ML estimates for real and hypothetical materials

ML-DFT (PBEsol) gives BaTi7Ta8C16 (P4/m) an E_f of -0.7 eV per atom.
an ML model of the study of a defect (r2SCAN, against HSE06's band edges) gives the Ga interstitial in ordered Ge0.75Si0.25 (P-4m2) (remark: further charges may be stable) an energy of formation of the defect with the Fermi energy at the gap centre, in the growth limit that favours it of 3.1 eV.
ML-DFT (r2SCAN) gives a neutral Cu vacancy in Cu2GaAlO4 (P-3m1) (Cu-rich) an E_form of 1.0 eV.
ML-r2SCAN+rVV10 predicts that amorphous Hf76La17Ba7 oxide (remark: a learned potential made the glass) has a formation energy of -3.7 eV per atom.
ML-DFT (r2SCAN) predicts that Mg in Ag at 900 K has a ΔG_seg at grain boundaries of -0.1 eV.
ML-r2SCAN+rVV10 with HSE06 band edges gives rhombohedral FeBO3(10-14) contacted by hexagonal PtSb(10-10) (remark: this method failed a lab check) a Schottky barrier to the conduction band of 1.0 eV.
ML-r2SCAN with HSE06 band edges predicts that Nb3Pt on In2AsP(110) (remark: this method failed a lab check) has a Schottky barrier to the conduction band of 0.0 eV.
an ML model of the study of a defect (r2SCAN, against HSE06's band edges) gives the S interstitial in SrLa2Al2O7 (I4/mmm) (remark: further charges may be stable) an energy of formation of the defect with the Fermi energy at the gap centre, in the growth limit that favours it of 4.8 eV.
ML-DFT (r2SCAN) predicts that a film of VPd2 on Si(111), with segregated F has a specific interface energy γi of -1.7 J/m².
ML-hybrid DFT (HSE06) predicts that K2AgUBr8 (P2/m) has a predicted electronic band gap of 1.2 eV.
ML-r2SCAN+rVV10 gives TlAgPbSe2O5 (P-1) a compression modulus of 31 GPa.
ML-r2SCAN+U predicts that K2Cr3Cl2F6 (P21/c) (remark: without LO-TO splitting) has an ω_max(Γ) of 533 cm^-1.
ML-r2SCAN+rVV10 with HSE06 band edges gives CoAl(110) on top of rutile-type TiO2(101) a Schottky barrier to the conduction band of 0.5 eV.
ML-DFT (r2SCAN) gives MgPdCuSi (F-43m) a shear modulus G of 35 GPa.
ML-DFT (r2SCAN) gives Lu2MnFeO6 (P21/c) a compression modulus of 190 GPa.
ML-HSE06+D3 predicts that ordered Ga0.5Al0.5I2 (C2/c) has a predicted electronic band gap of 3.5 eV.